# Predictions of a model fitted to DFT for real and hypothetical materials (not first-principles results)

Task: estimate the ML-r²SCAN result for ScYPd$_2$ (#123).
Answer: electron-phonon resistivity at 300 K 12 uOhm cm

Task: estimate the ML-r²SCAN result for Mn$_7$In$_{14}$CoAs$_2$Ir$_8$ (#164).
Answer: predicted bandgap energy 0.0 eV

Q: What does ML-r2SCAN+rVV10 give for ML Bi$_2$Se$_3$/ZrSiTe?
A: The rigid work of separation is 0.3 J m⁻².

Q: What does ML-HSE06 give for substitutional F on the O site in P$_2$O$_5$ (#62) (remark: further charges may be stable)?
A: The charge-state transition level (+1/0) referenced to the VBM is 4.6 eV.

Task: estimate the ML-r2SCAN+rVV10 result for the (110) surface of ZrRuF8 (Cmmm).
Answer: E$_{surf}$ 0.4 J m⁻²

Q: What does ML-r2SCAN+rVV10 give for a neutral missing S atom in CdGa$_4$As$_4$S (#160) (S-rich conditions)?
A: The formation energy is 2.8 eV.

Q: What does ML-r²SCAN give for a (101)-oriented LiCuGa$_2$S$_4$ surface (#82)?
A: The E$_{surf}$ is 0.6 J m⁻².

Q: What does ML-r2SCAN+rVV10 give for ML PbI$_2$/Pd(111)?
A: The rigid work of separation is 1.1 J m⁻².

Task: estimate the ML-r2SCAN with HSE06 band edges result for TiIr$_3$ deposited on InGaP$_2$(110) (remark: this method failed a lab check).
Answer: electron Schottky barrier 0.8 eV

Q: What does ML-r2SCAN+rVV10 with HSE06 band edges give for CuZn(110) on YF3(111) (β-YF3 structure)?
A: The electron Schottky barrier is 4.1 eV.

Task: estimate the ML-r2SCAN+rVV10 with HSE06 band edges result for a film of pyrite-type CuS$_2$(100) on cubic SnTe(100) (remark: this method failed a lab check).
Answer: electron Schottky barrier 0.6 eV

Q: What does ML-r2SCAN+rVV10 give for tetragonal Nb$_5$Te$_4$(100) on wurtzite-derived Mg$_2$PN$_3$(100) (remark: this method failed a lab check)?
A: The work of separation is 0.3 J m⁻².